Properties predicted by machine learning for possibly hypothetical materials (not calculations):

Task: estimate the ML-r²SCAN result for RbOH·2H2O in Pca21.
Answer: conduction-band effective mass 0.5 m₀

Task: estimate the ML-r²SCAN+rVV10 result for LiPb2BiCl8 (lithium lead bismuth chloride) in Cmcm.
Answer: conduction-band effective mass 0.8 m₀

Q: What does ML-r²SCAN+rVV10 give for Ba9Sn3H4I2 in R3m?
A: The conduction-band effective mass is 0.9 m₀.

Task: estimate the ML-r²SCAN+rVV10 result for C7H6AuN5 in P21/c.
Answer: conduction-band effective mass 3 m₀

Task: estimate the ML-r²SCAN+U result for Bi8TiF6 (bismuth titanium fluoride) in P4212.
Answer: conduction-band effective mass 0.6 m₀

Q: What does ML-r²SCAN, without spin-orbit coupling, over all directions give for La2Bi4O9 in P-3c1?
A: The conduction-band effective mass is 0.9 m₀.

Task: estimate the ML-r²SCAN, without spin-orbit coupling, over all directions result for La8Ga16AsP23 in Pm.
Answer: conduction-band effective mass 0.5 m₀

Task: estimate the ML-r²SCAN+rVV10 result for Th3TeO8 in Cm.
Answer: conduction-band effective mass 2.0 m₀